Machine-learning estimates, not calculations

According to surrogate HSE06, a nearest-neighbor pair of a H interstitial and Sr substituting for Al in α-Al2O3 has an association energy for Sr_Al(-1) + H_i(+1) → Sr_Al–H_i(0) of 0.97 eV.
At the ML-predicted HSE06 level, Cl in place of one C atom paired with Sc substituting for Si in 4H-SiC (remark: shallow levels aren't counted) shows a ε(+1/0) referenced to the valence band edge of 2.6 eV.
According to ML-HSE06, As on Hf's site next to Lu on Hf's site in HfO2 (Pca21) has a complex binding energy for total charge 0 of 0.37 eV.
According to ML-estimated r2SCAN, the 0 state of Ni in interstitial configuration in Ga2O3 (β-phase) has an activation energy for migration of 0.36 eV.